# Neural-network predictions for materials that may not exist

[ML-r2SCAN+rVV10 with HSE06 band edges] Pnma GeSe(100) on P21/c As2Se3(010): valence band step from As2Se3 to GeSe = 0.77 eV
[ML-r2SCAN+rVV10 with HSE06 band edges] Pnma Sb2Se3(100) on Fm-3m Rb2PtCl6(111): valence band step from Rb2PtCl6 to Sb2Se3 = 1.97 eV
[ML-r2SCAN+rVV10 with HSE06 band edges] Pnma LaYO3(100)/P-3m1 Sm2O2S(0001) heterojunction, coincidence cell 2 (remark: 4f levels left out): valence band step from Sm2O2S to LaYO3 = -1.10 eV
[ML-r2SCAN+rVV10 with HSE06 band edges] Fm-3m Mg2Si(111) on P21/c Ba2Bi2O5(100): valence band step from Ba2Bi2O5 to Mg2Si = 2.36 eV
[ML-r2SCAN+rVV10 with HSE06 band edges] R-3m Bi2Te3(0001)/P3121 Te(10-10) heterojunction: valence band step from Te to Bi2Te3 = -0.67 eV
[ML-r2SCAN+rVV10 with HSE06 band edges] P6/mmm Li3N(10-10)/P-3m1 HfS2(0001) heterojunction: valence band step from HfS2 to Li3N = 1.09 eV
[ML-r2SCAN+rVV10 with HSE06 band edges] Fm-3m CaF2(110)/F-43m ScPdSb(110) heterojunction: valence band step from ScPdSb to CaF2 = -6.93 eV
[ML-r2SCAN+rVV10 with HSE06 band edges] R3m GeTe(11-20)/I-42d CuInS2(101) heterojunction: valence band step from CuInS2 to GeTe = 0.76 eV
[ML-r2SCAN+rVV10 with HSE06 band edges] Pm-3m CsCl(110) on Cmme Pb2OClF(010): valence band step from Pb2OClF to CsCl = -0.13 eV
[ML-r2SCAN+rVV10 with HSE06 band edges] P63/m Si3N4(11-20)/F-43m BP(111)B heterojunction: valence band step from BP to Si3N4 = -2.25 eV
[ML-r2SCAN+rVV10 with HSE06 band edges] C2/c SrGeO3(11-1)/P63/mmc K3Sb(0001) heterojunction: valence band step from K3Sb to SrGeO3 = -4.47 eV
[ML-r2SCAN+rVV10 with HSE06 band edges] P2/c ScNbO4(010)/I41/amd GdVO4(110) heterojunction (remark: 4f levels left out): valence band step from GdVO4 to ScNbO4 = 0.33 eV
[ML-r2SCAN+rVV10 with HSE06 band edges] F-43m InSb(110)/Pnma Ca3AsN(100) heterojunction: valence band step from Ca3AsN to InSb = 0.07 eV
[ML-r2SCAN+rVV10 with HSE06 band edges] Pmmn CrSBr(001)/Fd-3m Si(111) heterojunction, coincidence cell 4: valence band step from Si to CrSBr = -0.96 eV
[ML-r2SCAN+rVV10 with HSE06 band edges] Fm-3m LiF(100) on I-42d CuInSe2(110): valence band step from CuInSe2 to LiF = -4.92 eV
[ML-r2SCAN+rVV10 with HSE06 band edges] P63mc CdS(0001)A on I-42d MgGeP2(001): valence band step from MgGeP2 to CdS = -0.72 eV